These calculated values have been blurred a little, so none is exact

[approximate HSE06] 2H-MoS2 [P63/mmc], Cl on S's site next to Cl on S's site (remark: at or just beyond a band edge in HSE06): thermodynamic charge transition level (0/-1) from the valence band = 1.05 eV
[approximate HSE06] bixbyite Y2O3, substitutional Hf on the Y sublattice: transition level above valence band (0/-1) = 4.92 eV
[approximate HSE06] zinc-blende GaP [F-43m], Mg on Ga's site next to a vacancy of Ga (remark: Mg_Ga–v_Ga(-1) can rearrange into a lower defect; Mg_Ga–v_Ga can rearrange into a lower defect): -1/-2 thermodynamic level (from VBM) = 0.6 eV
[approximate HSE06] diamond cubic Si, Sb substituting for Si directly beside interstitial C: ε(+1/0) above the valence band maximum = 0.68 eV
[approximate HSE06] Hf0.5Zr0.5O2 in hafnia's polar orthorhombic form, with Hf and Zr in alternate (001) planes, La_Hf substitutional defect paired with one H atom in an interstitial position at nearest-neighbour distance (remark: the host may rearrange around La_Hf–H_i(+2)): +2/+1 charge-state transition energy above the VBM = 0.55 eV
[approximate HSE06] zinc-blende InP [F-43m], vacant indium site (remark: v_In(0) can rearrange into a lower defect; the host may rearrange around v_In(0); v_In can rearrange into a lower defect): ε(0/-1) − E_V = 1.07 eV
[approximate HSE06] α-Al2O3, complex of Zr occupying one Al site and the La_Al substitutional defect at nearest-neighbour separation: thermodynamic +2/+1 level above the valence band = -0.14 eV
[approximate HSE06] cubic Sc2O3 [Ia-3], N on O's site next to interstitial H (remark: N_O–H_i(+5) may not be converged): transition level above valence band (+5/+3) = 1.06 eV
[approximate HSE06] monoclinic ZrO2, complex of Ga on the Zr sublattice and substitutional F on the O site at nearest-neighbour separation: thermodynamic charge transition level (+1/0) from the valence band = 0.26 eV
[approximate HSE06] 4H-SiC [P63mc], first-neighbour pair formed by a single Ge atom replacing Si and one O atom in place of a host C atom: energy of the +2/+1 transition above the valence band top = 1.68 eV
[approximate HSE06] fluorite CaF2, single F interstitial adjacent to F at an interstitial site: thermodynamic charge transition level (+1/0) from the valence band = 0.95 eV
[approximate HSE06] bulk hexagonal BN, O on N's site next to interstitial H: ε(+1/0) referenced to the valence band edge = 0.99 eV
[approximate HSE06] zinc-blende BAs, Si-on-As substitution with a single As vacancy as its nearest neighbour (remark: Si_As–v_As(+1) can rearrange into a lower defect; Si_As–v_As(0) can rearrange into a lower defect; at or just beyond a band edge in HSE06): transition level above valence band (+1/0) = -0.09 eV
[approximate HSE06] diamond-cubic Ge, H atom at an interstitial site: location of ε(+1/-1) above the valence band edge = 0.53 eV
[approximate HSE06] wurtzite GaN [P63mc], In in place of one Ga atom paired with P on the N site: transition level above valence band (+2/+1) = 0.2 eV
[approximate HSE06] α-quartz SiO2, nearest-neighbour pair of Zr at a site normally held by Si and the C_O substitutional defect (remark: C_O–Zr_Si(-1) has rearranged away from the named sites): 0/-1 level relative to the VBM = 3.83 eV
[approximate HSE06] monoclinic HfO2 [P21/c], Zr at a site normally held by Hf as a nearest neighbour of F at an interstitial site (remark: the host may rearrange around Zr_Hf–F_i(0); Zr_Hf–F_i can rearrange into a lower defect): transition level above valence band (0/-1) = 1.58 eV
[approximate HSE06] diamond, nearest-neighbor pair of a Si atom occupying a C site and P substituting for C: +1/-1 level, VBM-referenced = 4.37 eV
[approximate HSE06] hafnon, HfSiO4, single H interstitial next to the P-on-Si substitution: energy of the 0/-2 transition above the valence band top = 6.1 eV
[approximate HSE06] zinc-blende SiGe [F-43m], first-neighbour pair formed by P on the Si sublattice and the Sb_Si substitutional defect, an ordered alloy: (+2/+1) level measured from the valence band maximum = 0.6 eV
[approximate HSE06] wurtzite AlN [P63mc], complex of one N atom in an interstitial position and B at a site normally held by Al at nearest-neighbour separation: transition level above valence band (0/-1) = 2.91 eV
[approximate HSE06] rutile GeO2, nearest-neighbour configuration of Al at a site normally held by Ge and As substituting for Ge (remark: at or just beyond a band edge in HSE06): 0/-2 level, VBM-referenced = 3.77 eV
[approximate HSE06] rutile SnO2, complex of a gallium atom occupying a tin site and a vacant oxygen site: ε(+2/+1) referenced to the valence band edge = 0.52 eV
[approximate HSE06] bixbyite In2O3, Zn atom occupying an In site beside Zn in place of one In atom (remark: the host may rearrange around Zn_In–Zn_In(+1)): transition level above valence band (+1/0) = 0.37 eV
[approximate HSE06] sinoite (Si2N2O), V_N vacancy paired with interstitial H (remark: v_N–H_i(+4) may not be converged; v_N–H_i can rearrange into a lower defect; at or just beyond a band edge in HSE06): thermodynamic charge transition level (+4/+2) from the valence band = -0.49 eV
[approximate HSE06] bulk 2H-WS2, N_S-N_S complex (remark: N_S–N_S(-1) has its parts in two layers; N_S–N_S(-2) has its parts in two layers): -1/-2 thermodynamic level (from VBM) = 0.72 eV
[approximate HSE06] zinc-blende GaSb, Ga-on-Sb substitution in the first coordination shell of substitutional Zn on the Ga site: transition level above valence band (-1/-2) = 0.73 eV
[approximate HSE06] β-Si3N4, Hf_Si-Si_N complex: (+1/0) level measured from the valence band maximum = 2.83 eV
[approximate HSE06] β-Ga2O3 [C2/m], Mg_Ga substitutional defect and Ca at a site normally held by Ga on neighbouring sites: thermodynamic 0/-1 level above the valence band = 1.61 eV